Surrogate-model predictions for materials that may not exist:

When BaSnS3(001) surface (Pnma) is calculated with ML-r²SCAN, the valence band maximum below the vacuum level is 6.37 eV.